Neural-network predictions for materials that may not exist (not calculations).

Calculations on cubic F6FeH8N2Rb in No. 225 with ML-r²SCAN+U yield an estimated least direct gap slope with log volume of 0.90 eV.

Calculations on orthorhombic HgS3Sr2 in No. 36 with ML-r²SCAN+rVV10 yield an estimated least direct gap slope with log volume of -1.58 eV.

With ML-r²SCAN+U, we obtain for Li2SnTePtO7 in Pnn2 an estimated least direct gap slope with log volume of -2.29 eV.

With ML-r2SCAN, we obtain for trigonal BaCl2EuH2O2 in No. 156 an estimated least direct gap slope with log volume of -1.15 eV.

With ML-r2SCAN, we obtain for Mo3O8F2 in P1 an estimated least direct gap slope with log volume of 0.70 eV.

With ML-r²SCAN+U, we obtain for rhombohedral Li2MnO6Te in No. 146 an estimated least direct gap slope with log volume of -4.12 eV.

Calculations on Ra6Bi2O11 in I-4 with ML-r2SCAN yield an estimated least direct gap slope with log volume of -2.95 eV.

With ML-r²SCAN+U, we obtain for monoclinic CoFeO4Zr2 in No. 8 an estimated least direct gap slope with log volume of 0.22 eV.